The following values are all machine-learning estimates of the named functional's results, rather than calculations or measurements. Some random noise has been added.

Modelling the chromium interstitial paired with a vacant magnesium site in MgO with ML-predicted HSE06, one finds that the binding energy (positive if they attract) (between neutral defects) is 10.9 eV.
Within the ML-predicted r2SCAN approximation, the segregation energy per atom (most stable interface position minus a position inside the semiconductor) for an extra Ag atom between lattice sites sitting between the Ga₂O₃ film and the Si₃Ge (001) surface (remark: an idealized interface; a learned potential made the glass) takes the value -1.6 eV.
As for Ga substituting for Si at the plane of contact between IrSi and Si (110) (remark: an idealized interface), the dopant segregation energy (positive if the dopant prefers the semiconductor interior to every interface site) with ML-predicted r2SCAN comes out at -0.9 eV.
If ML-predicted r2SCAN is used for a substitutional Te atom sitting between the Al film and the Si (100) surface (remark: an idealized interface), the resulting segregation energy (minimum dopant energy over interface sites minus its energy within the semiconductor) is -2.5 eV.
In ML-predicted HSE06, the pairwise binding energy associated with Zr on the Te sublattice adjacent to one Fe atom adsorbed on the sheet in 1L MoTe₂ (remark: all defects neutral) is 1.6 eV.
Here the E_b for neutral defects (positive if bound) for Na on Ge's site next to interstitial Nb in diamond-cubic Ge (Fd-3m) is given by ML-predicted HSE06 as 2.8 eV.
The entry for the interface between CoAl (110) and MoB₂ (011̄2) containing a sheet density of 7.7e14 Cl atoms per cm² (remark: this method has passed no lab check, and failed one on pairs that react) records the ML-predicted r2SCAN+rVV10 interfacial work of separation as 0.9 J m-2.
Using ML-predicted r2SCAN, we find that the interface segregation energy (referenced to the dopant inside the semiconductor, negative if the best interface site attracts it) for Al on the Si sublattice at the Si (100) face beneath a layer of Ga₀.₉Al₀.₁O₁.₅ (remark: an idealized interface; a learned potential made the glass) is about -0.9 eV.
The binding energy (positive if they attract) (between neutral defects) obtained with ML-predicted HSE06 for the Ti-vacancy pair ($\mathrm{Ti_{i}}$–$\mathrm{V_{W}}$) in 2H-tungsten disulfide (P6$_{3}$/mmc, no. 194) is 5.7 eV.
The separation energy per unit area (after relaxation, impurity kept on the side that minimizes the energy) that ML-predicted r2SCAN assigns to the Ni (111)/IrO₂ (110) interface after the addition of 5.0e14 atoms/cm² of B (remark: not checked against measurements) is 2.6 J m-2.
Method: ML-predicted HSE06; property: incremental interstitial binding energy; structure: an extra Pd atom between lattice sites bound to the vacancy-dopant cluster Bi2V in Si-I (remark: all defects neutral); value: 1.88 eV.
ML-predicted HSE06 predicts the pair binding energy for neutral defects (positive means attraction) for the Ag_i–Mo_Si center in silicon-I to be about 3.0 eV.
[ML-predicted r2SCAN] The relaxed interfacial work of separation for the Sn (100)/Mo₂B (101) junction incorporating O impurities at 2.5e14 cm⁻² (remark: not checked against measurements) is 1.7 J m-2.
For reference, the ML-predicted HSE06 binding energy (positive if they attract) (between neutral defects) for P on B's site next to Ru on B's site in h-BN (P63/mmc) is 2.62 eV.
System: Ir (111) on LaPO₄ (001) with O at 7.6 atoms per nm² trapped beneath the film (remark: this method failed a lab check: a work of adhesion's change between two substrates); functional: ML-predicted r2SCAN+rVV10; work of separation (relaxed separated slabs minus the joined interface, per unit area, with the impurity on its preferred side): 0.55 J m-2.
Using ML-predicted HSE06, we find that the Eb for neutral defects (> 0 is attractive) for the phosphorus–titanium complex (P_Ge–Ti_Ge) in Ge is 1.42 eV.
Within ML-predicted HSE06, the incremental interstitial binding energy for the complex formed when the W interstitial joins a vacancy with four As on neighbouring lattice sites in diamond-cubic Ge (remark: all defects neutral) comes to about 1.93 eV.
Evaluating the binding energy of the complex (isolated defects minus complex) for neutral pair from neutral constituents for the Mn-Au pair (Mn$_{\mathrm{i}}$–Au$_{\mathrm{i}}$) in molybdenite (MoS$_{2}$) (P6$_{3}$/mmc) with ML-predicted HSE06 gives 0.8 eV.
